Calculated results with some random noise added

approximate HSE06 predicts that the Ta_{Hf}–Al_{Hf} pair in ferroelectric orthorhombic hafnium oxide (remark: some electrons of Al_Hf–Ta_Hf(-4) may be the host's own; Al_Hf–Ta_Hf(-4) may not be converged; some electrons of Al_Hf–Ta_Hf(-5) may be the host's own; Al_Hf–Ta_Hf(-5) may not be converged) has a transition level above valence band (-4/-5) of 6.08 eV.